Task: estimate the ML model of a learned potential result for amorphous Si70Y30 oxide.
Answer: volumetric mass density 3.10 g/cc

Q: What does an ML model of a learned potential give for amorphous Mg72Ge28 oxynitride with 12% N?
A: The volumetric mass density is 3.31 g/cc.

Q: What does an ML model of a learned potential give for amorphous 55.8Al2O3·21.2Ta2O5·12.4SrO·10.6SiO2?
A: The volumetric mass density is 4.48 g/cc.

Q: What does an ML model of a learned potential give for amorphous 45.6MgO·17Al2O3·31.6SiO2·5.8TiO2?
A: The volumetric mass density is 2.75 g/cc.

Task: estimate the ML model of a learned potential result for a-Ge8As27Te35Se30.
Answer: volumetric mass density 4.80 g/cc

Q: What does an ML model of a learned potential give for a-Si0.46Al0.34Sc0.2O1.153N0.384?
A: The volumetric mass density is 2.92 g/cc.

Q: What does an ML model of a learned potential give for amorphous 81.7SiO2·13.6Y2O3·4.7Al2O3?
A: The volumetric mass density is 2.91 g/cc.

Task: estimate the ML model of a learned potential result for amorphous Si66Sc18Al16 oxide.
Answer: volumetric mass density 2.48 g/cc

Task: estimate the ML model of a learned potential result for amorphous Ge31Ga12Si22Se35.
Answer: volumetric mass density 4.34 g/cc

Task: estimate the ML model of a learned potential result for amorphous Mg46Si38Ta16 oxynitride with 14% N.
Answer: volumetric mass density 3.90 g/cc

Q: What does an ML model of a learned potential give for amorphous 55.1SiO2·20.3Sc2O3·14.5Y2O3·10.1Ta2O5?
A: The volumetric mass density is 4.21 g/cc.

Q: What does an ML model of a learned potential give for amorphous Si93Sc7 oxynitride with 16% N?
A: The volumetric mass density is 2.44 g/cc.